crystal; symmetry; case; functional; remark; (+1/0) donor level above the valence band [eV]
BaGaAlO₄; #3; substitutional vanadium on the Ga site; ML-r2SCAN+rVV10 with HSE06 band edges; further charges may be stable; 3.65
ordered Hg₀.₅Zn₀.₅S; #31; substitutional In on the Hg site; ML-HSE06 hybrid DFT; further charges may be stable; 1.50
Ba₃Si₂As₄; #15; substitutional Pt on the As site; ML-HSE06 hybrid DFT; further charges may be stable; 0.60
ScPSe3S; P-1; N on Se's site; ML-r2SCAN+rVV10 with HSE06 band edges; further charges may be stable; 0.29